Estimates for ideal, clean interfaces

We ran ML-predicted r2SCAN+rVV10 on a Pm-3n Nb3Te (110)/Fd-3m yttrium dititanate (110) stack (remark: this method failed a lab check: work of separation) and found that its work of separation is 1.7 J/m^2.

When a Fm-3m platinum (110)/R-3m RbNdS2 (10-11) stack is calculated with ML-predicted r2SCAN+rVV10 (remark: this method failed a lab check: work of separation), the work of separation is 1.4 J/m^2.

We ran ML-predicted r2SCAN+rVV10 on the tantalum hemicarbide (01−12)–vanadium (110) interface (remark: this method has passed no lab check, and failed one on pairs that react) and found that its work of separation is 4.6 J/m^2.

When P6/mmm MgB2(0001) on 6H SiC(0001)B is calculated with ML-predicted r2SCAN+rVV10 (remark: this method failed a lab check: work of separation), the work of separation is 4.2 J/m^2.

When an I4/mcm pentatantalum trisilicide (101)/P21/c molybdenum dioxide (10-1) stack is calculated with ML-predicted r2SCAN+rVV10, the work of separation is 2.9 J/m^2.

When I4/mmm VNi3(112) on R-3m RbNdO2(10-14) is calculated with ML-predicted r2SCAN+rVV10 (remark: this method failed a lab check: work of separation), the work of separation is 1.2 J/m^2.

When a P6/mmm magnesium diboride (10-11)/P-6m2 niobium nitride (10-10) stack is calculated with ML-predicted r2SCAN+rVV10, the work of separation is 2.4 J/m^2.

We ran ML-predicted r2SCAN+rVV10 on a Pm-3m YbIn (110)/P63/mmc Pm (0001) stack and found that its work of separation is 2 J/m^2.

When an I41md niobium arsenide (101)/Fm-3m lead telluride (100) stack is calculated with ML-predicted r2SCAN+rVV10 (remark: this method failed a lab check: work of separation), the work of separation is 1.3 J/m^2.

We ran ML-predicted r2SCAN+rVV10 on Ba(110) on Si2N2O(010) (sinoite structure) (remark: this method failed its lab check) and found that its work of separation is 2.2 J/m^2.

We ran ML-predicted r2SCAN+rVV10 on Pm-3m CuAu3(110) on P3121 GeO2(10-10) (remark: this method failed a lab check: work of separation) and found that its work of separation is 2 J/m^2.

When a Cmcm YGe (001)/Im-3m tungsten (111) stack is calculated with ML-predicted r2SCAN+rVV10, the work of separation is 3.2 J/m^2.

We ran ML-predicted r2SCAN+rVV10 on a P21212 Pd7Se4 (100)/P42/nmc hafnium oxide (100) stack (remark: this method failed a lab check: work of separation) and found that its work of separation is 1.2 J/m^2.

We ran ML-predicted r2SCAN+rVV10 on P63mc MoN(10-10) on Pnnm PtGe2(010) and found that its work of separation is 2.6 J/m^2.

We ran ML-predicted r2SCAN+rVV10 on a P4/nmm barium hydride iodide (001)/I41/a strontium molybdate (001) stack and found that its work of separation is 0.2 J/m^2.

When a R32 trinickel diselenide (10-11)/Fddd SrN6 (001) stack is calculated with ML-predicted r2SCAN+rVV10 (remark: this method failed a lab check: work of separation), the work of separation is 0.5 J/m^2.

When C2/m Pt3Si(10-1) on I4/mmm Sr2TiO4(001) is calculated with ML-predicted r2SCAN+rVV10 (remark: this method failed a lab check: work of separation), the work of separation is 1.8 J/m^2.

We ran ML-predicted r2SCAN+rVV10 on a P213 PtAl (110)/P6222 tantalum digermanide (10-10) stack and found that its work of separation is 3.5 J/m^2.

We ran ML-predicted r2SCAN+rVV10 on the dinickel silicide (210)–scandium (0001) interface (remark: this method has passed no lab check, and failed one on pairs that react) and found that its work of separation is 3.7 J/m^2.

When a Fm-3m lead fluoride (111)/C2/c niobium pentoxide (111) stack is calculated with ML-predicted r2SCAN+rVV10, the work of separation is 1.1 J/m^2.

We ran ML-predicted r2SCAN+rVV10 on a Cmcm hafnium pentatelluride (010)/P4/mbm Ta3B2 (100) stack and found that its work of separation is 1.6 J/m^2.

When a P-31m ditantalum nitride (10-10)/Fm-3m vanadium dihydride (110) stack is calculated with ML-predicted r2SCAN+rVV10, the work of separation is 3.8 J/m^2.

We ran ML-predicted r2SCAN+rVV10 on a P3112 V6C5 (0001)/I4/mmm protactinium (101) stack and found that its work of separation is 4.7 J/m^2.

When a P31c silicon nitride (10-10)/I-42d zinc tin phosphide (110) stack is calculated with ML-predicted r2SCAN+rVV10, the work of separation is 1.5 J/m^2.